Estimates, from a fitted model

For each compound: ML-estimated band gap [electron volts]; ML-estimated melting temperature [K]; ML-estimated average volume per atom [Å³ per atom]; ML-estimated highest phonon frequency [cm⁻¹]
Na₂CdGeO₄ is 3.69 1400 14.3 751
Gd₀.₉₅Sm₀.₀₅Sb₂BrO₄ is 2.18 1300 16.9 573
Ba3Dy2P3.8F0.2S16 is 3.33 1300 25 602
RbZn₂AlCl₂O₃ is 6.04 1200 21 893
Ni₀.₉Mg₀.₁O is 3.86 2100 9.2 515
SrPdWO₆ is 1.80 1600 13.6 770
MgBe₃Si₃GeP₈ is 1.95 1700 17.9 591
AlP0.25V0.75O4 is 3.44 1400 13.0 1132